Machine-learning estimates, not calculations

When PdCoO2(01-12)/HgIn(10-14) is calculated with ML-r2SCAN+rVV10, the work per unit area to separate the interface into two free surfaces is 1.54 J/m².

When Ni3Se2(01-12)/MgSiAs2(101) is calculated with ML-r2SCAN+rVV10 (remark: this method failed a lab check: work of separation), the work per unit area to separate the interface into two free surfaces is 1.04 J/m².

When AgGaS2(110)/As2Te3(100) is calculated with ML-r2SCAN+rVV10, the work per unit area to separate the interface into two free surfaces is 0.4 J/m².

When P63/mmc Cd(10-10) on R-3c Al2O3(01-12) is calculated with ML-r2SCAN+rVV10 (remark: this method failed a lab check: work of separation), the work per unit area to separate the interface into two free surfaces is 0.62 J/m².

When Ba3SnO(110)/GaSb(110) is calculated with ML-r2SCAN+rVV10 (remark: this method failed a lab check: work of separation), the work per unit area to separate the interface into two free surfaces is 0.81 J/m².

We ran ML-r2SCAN+rVV10 on P213 RhSi(110) on Pm-3m ZrRu(100) and found that its work per unit area to separate the interface into two free surfaces is 4.47 J/m².

When HfRu(111)/Ti3AlC2(0001) is calculated with ML-r2SCAN+rVV10, the work per unit area to separate the interface into two free surfaces is 4.56 J/m².

We ran ML-r2SCAN+rVV10 on Pnma Nb2C(201) on 6H SiC(10-10) (remark: this method failed a lab check: work of separation) and found that its work per unit area to separate the interface into two free surfaces is 4.46 J/m².

We ran ML-r2SCAN+rVV10 on Zr5Al3C(0001)/Sc5Si3(0001) and found that its work per unit area to separate the interface into two free surfaces is 4.36 J/m².

When PrMg(110)/RbSmO2(10-14) is calculated with ML-r2SCAN+rVV10 (remark: this method failed a lab check: work of separation), the work per unit area to separate the interface into two free surfaces is 0.9 J/m².

When Ni3Sn4(001)/CaCd2Sb2(0001) is calculated with ML-r2SCAN+rVV10 (remark: this method failed a lab check: work of separation), the work per unit area to separate the interface into two free surfaces is 1 J/m².

When PbSe(100)/FeGa3(001) is calculated with ML-r2SCAN+rVV10, the work per unit area to separate the interface into two free surfaces is 0.95 J/m².